Surrogate-model predictions

monoclinic HfO2 [P21/c], interstitial Li next to interstitial Li; surrogate HSE; E_b (neutral defects, isolated defects minus complex): 0.76 eV
4H-SiC, complex of substitutional zinc on the carbon site and a missing silicon atom (Zn(C)–v(Si)); ML-predicted HSE; E_b (E_F at the VBM, isolated defects minus complex): 4.15 eV